Estimated by a model fitted to DFT

| Formula | Functional | Remark | Interfacial work of separation [J/m2] |
|---|---|---|---|
| P4/mmm FePt(100) on Pmn21 TaIrTe4(001) | surrogate r2SCAN+rVV10 | - | 1.58 |
| rhombohedral MnTiO<sub>3</sub>(0001) on tetragonal CdZnTe<sub>2</sub>(100) [zincblende (110)] | surrogate r2SCAN+rVV10 | - | 0.56 |
| hexagonal Ta<sub>3</sub>AlC<sub>2</sub>(0001) on hexagonal Tm(0001) | surrogate r2SCAN+rVV10 | - | 3.82 |
| MAX-phase Ti<sub>2</sub>GaN(0001) on orthorhombic YF<sub>3</sub>(010) | surrogate r2SCAN+rVV10 | this method failed a lab check: work of separation | 1 |